monoclinic RhCuP₂O₇ in P2₁, No. 4 / ML-r2SCAN+rVV10 / hole mass: 7.1 m_e
orthorhombic Ag₃AsS₄ in Pmn2₁, No. 31 / ML-DFT (r2SCAN) / hole mass: 1.16 m_e
tetragonal Mn₄MgF₁₀ in I4mm, No. 107 / ML-r2SCAN+U / hole mass: 10.6 m_e
Cd5SiBi3Br3O10 in P-1 / ML-r2SCAN+rVV10 / hole mass: 4.5 m_e
monoclinic In₂RbCsH₈ in Cm, No. 8 / ML-DFT (r2SCAN) / hole mass: 2.63 m_e
monoclinic Ag₃InNa₂B₆F₂₄ in P2₁, No. 4 / ML-r2SCAN+rVV10 / hole mass: 26.2 m_e
orthorhombic Ni₂Sb₂O₇ in Pmmm, No. 47 / ML-r2SCAN+U / hole mass: 3.8 m_e
triclinic C₁₀H₆O₂N₂F₆ in P1̄, No. 2 / ML-r2SCAN+rVV10 / hole mass: 7.2 m_e
monoclinic GaBr₂Cl in C2/m, No. 12 / ML-r2SCAN+rVV10 / hole mass: 2.83 m_e
NiSe3O9 in Cc / ML-r2SCAN+U / hole mass: 10.9 m_e
Mg2CdZn2Se5 in Cmc21 / ML-r2SCAN+rVV10 / hole mass: 1.10 m_e
AcGa6Co3PdO16 in Amm2 / ML-r2SCAN+U / hole mass: 7.2 m_e